## Ga$_2$ZrO$_5$ in Cmcm, (0 1 1)-oriented surface
ML-r2SCAN+rVV10 results
ionization energy: 7.05 eV

## Al$_3$TaN$_4$ in P6$_3$mc, (11-20)-oriented surface
ML-r2SCAN meta-GGA results
ionization energy: 4.09 eV

## CsKHfSe3 in P21/m, (001) surface
ML-r2SCAN+rVV10 results
ionization energy: 4.10 eV

## VO(NO$_4$) in P2$_1$/c, (0 1 0)-oriented surface
ML-r2SCAN meta-GGA results
ionization energy: 8.41 eV

## NaVO$_2$ in P6$_3$/mmc, (0001)-oriented surface
ML-r2SCAN meta-GGA results
ionization energy: 2.25 eV

## CuFe$_2$TeO$_7$ in P-1, (0 0 1)-oriented surface
ML-r2SCAN meta-GGA results
ionization energy: 6.29 eV

## sinoite (disilicon dinitride oxide), (1 1 0)-oriented surface
ML-DFT (PBEsol) results
ionization energy: 6.88 eV

## Cu$_2$MgGeO$_4$ in I-42m, (0 0 1)-oriented surface
ML-r2SCAN+rVV10 results
ionization energy: 4.82 eV

## HfNb$_2$ON$_4$ in Cmc2$_1$, (0 1 0)-oriented surface
ML-r2SCAN meta-GGA results
ionization energy: 6.27 eV

## gallium orthophosphate in I-4, (1 0 0)-oriented surface
ML-r2SCAN+rVV10 results
ionization energy: 8.92 eV

## TlCa2W2ReO12 in C2/c, (22-1) surface
ML-r2SCAN meta-GGA results
ionization energy: 6.89 eV

## LaMgH$_5$ in Cmcm, (2 0 1)-oriented surface
ML-r2SCAN meta-GGA results
ionization energy: 5.12 eV

## Li$_3$TaTe$_4$ in P-43m, (1 1 0)-oriented surface
ML-r2SCAN+rVV10 results
ionization energy: 5.02 eV

## CrOF in Pmmn, (0 0 1)-oriented surface
ML-r2SCAN+rVV10 results
ionization energy: 7.09 eV

## AlSi$_2$GeN$_5$ in Pna2$_1$, (1 2 0)-oriented surface
ML-r2SCAN meta-GGA results
ionization energy: 5.62 eV

## Ca$_2$ZrSnGeSe$_8$ in Pc, (0 1 0)-oriented surface
ML-r2SCAN meta-GGA results
ionization energy: 5.85 eV

## SrB2C2 in I4/mcm, (101) surface
ML-r2SCAN meta-GGA results
ionization energy: 3.78 eV

## Ga2SbAs in P-4m2, (112) surface
ML-r2SCAN meta-GGA results
ionization energy: 4.88 eV

## CaPdF$_6$ in R-3, (01-12)-oriented surface
ML-r2SCAN meta-GGA results
ionization energy: 9.02 eV

## Ca$_8$Zr$_2$Sn$_2$SbTeN$_9$ in R-3m, (01-18)-oriented surface
ML-r2SCAN+rVV10 results
ionization energy: 3.22 eV

## Tl$_2$GaBTe$_4$ in Ibam, (1 3 0)-oriented surface
ML-r2SCAN meta-GGA results
ionization energy: 4.91 eV

## NbSi$_{15}$C$_{16}$ in P3m1, (11-20)-oriented surface
ML-r2SCAN meta-GGA results
ionization energy: 5.09 eV

## Ba9Ca3Zn12Cu4O28 in P4/nmm, (001) surface
ML-r2SCAN+U results
ionization energy: 2.93 eV

## CuZnP$_2$O$_7$ in P2, (0 1 1)-oriented surface
ML-r2SCAN meta-GGA results
ionization energy: 7.22 eV

## Ba2CaSb2 in Pnma, (120) surface
ML-r2SCAN+rVV10 results
ionization energy: 3.15 eV

## YMgAuO$_3$ in P2$_1$/c, (1 1 -2)-oriented surface
ML-r2SCAN meta-GGA results
ionization energy: 5.00 eV

## Ge$_3$Si$_4$P$_2$S$_3$ in C222, (0 1 1)-oriented surface
ML-r2SCAN+rVV10 results
ionization energy: 5.32 eV

## Ca$_2$CrSbO$_6$ in P2$_1$/m, (1 1 1)-oriented surface
ML-r2SCAN+U results
ionization energy: 5.22 eV

## In2GeS in I-42d, (102) surface
ML-r2SCAN+rVV10 results
ionization energy: 5.01 eV

## Y$_2$Be$_2$ZrO$_7$ in P-42$_1$m, (1 0 0)-oriented surface
ML-r2SCAN meta-GGA results
ionization energy: 6.05 eV

## CuCdVO4 in Cmcm, (010) surface
ML-r2SCAN meta-GGA results
ionization energy: 5.74 eV

## BaMnSc2S5 in Pnnm, (100) surface
ML-r2SCAN+D4 results
ionization energy: 4.81 eV